Neural-network predictions for possibly hypothetical materials (not simulated directly):

an ML model of the study of a defect (r2SCAN+rVV10, against HSE06's band edges) gives interstitial H in HoSeBr in No. 59 (remark: further charges may be stable) a defect's formation energy in mid-gap, under the growth that favours it of 1.8 eV.

an ML model of the study of a defect (r2SCAN, against HSE06's band edges, with one trapped carrier's self-interaction removed) gives a Rh atom occupying a Ga lattice site in Ga2Se3 in No. 9 (remark: further charges may be stable) a defect's formation energy in mid-gap, under the growth that favours it of 1.4 eV.

an ML model of the study of a defect (r2SCAN, against HSE06's band edges) gives Nb on B's site in Ta2NbB3O12 in I41/amd (remark: further charges may be stable) a defect's formation energy in mid-gap, under the growth that favours it of 1.0 eV.

ML-r2SCAN with HSE06 band edges gives a P vacancy defect in NiP2O6 in No. 15 (defect formation energy minimized over growth conditions) (remark: further charges may be stable) a formation energy with Fermi level in mid gap of 5.5 eV.

ML-r2SCAN with HSE06 band edges predicts that Ni on Co's site in BiCo(TaO4)2 in C2/m (in the growth that favours it most) (remark: further charges may be stable) has a formation energy with Fermi level in mid gap of 0.3 eV.

ML-r2SCAN+rVV10 with HSE06 band edges gives a S vacancy defect in ZrSeS in No. 164 (defect formation energy minimized over growth conditions) (remark: further charges may be stable) a formation energy with Fermi level in mid gap of 1.2 eV.

ML-r2SCAN+rVV10 with HSE06 band edges predicts that a S vacancy defect in AcBS3 in No. 33 (defect formation energy minimized over growth conditions) (remark: further charges may be stable) has a formation energy with Fermi level in mid gap of 2.4 eV.

ML-r2SCAN with HSE06 band edges predicts that a Li atom occupying a Cd lattice site in CdF2 in No. 136 (defect formation energy minimized over growth conditions) (remark: further charges may be stable) has a formation energy with Fermi level in mid gap of 0.8 eV.

ML-r2SCAN+rVV10 with HSE06 band edges gives Mo vacancy in WMo3Se8 in P-6m2 (in the growth that favours it most) (remark: further charges may be stable) a formation energy with Fermi level in mid gap of 3.4 eV.

ML-r2SCAN+rVV10 with HSE06 band edges gives an As atom occupying a Se lattice site in Y2Se3 in No. 70 (defect formation energy minimized over growth conditions) (remark: further charges may be stable) a formation energy with Fermi level in mid gap of 1.3 eV.

an ML model of the study of a defect (r2SCAN+rVV10, against HSE06's band edges, with one trapped carrier's self-interaction removed) predicts that a Cl atom occupying a S lattice site in BeFeS2 in No. 26 (remark: further charges may be stable) has a defect's formation energy in mid-gap, under the growth that favours it of 1.2 eV.

ML-r2SCAN with HSE06 band edges gives a N atom occupying an O lattice site in Zn4MgO5 in No. 156 (defect formation energy minimized over growth conditions) (remark: further charges may be stable) a formation energy with Fermi level in mid gap of 2.3 eV.

ML-r2SCAN with HSE06 band edges gives a native Hf interstitial in Hf3Ge2O10 in No. 137 (defect formation energy minimized over growth conditions) (remark: further charges may be stable) a formation energy with Fermi level in mid gap of 4.9 eV.

ML-r2SCAN with HSE06 band edges predicts that a Rh atom occupying a Mg lattice site in MgSeO3 in No. 62 (defect formation energy minimized over growth conditions) (remark: further charges may be stable) has a formation energy with Fermi level in mid gap of 1.1 eV.

ML-r2SCAN with HSE06 band edges predicts that interstitial O in ZrO2 in Pbca (in the growth that favours it most) (remark: further charges may be stable) has a formation energy with Fermi level in mid gap of 2.2 eV.

ML-r2SCAN with HSE06 band edges gives N on S's site in AgAlS2 in I-42d (in the growth that favours it most) (remark: further charges may be stable) a formation energy with Fermi level in mid gap of 2.0 eV.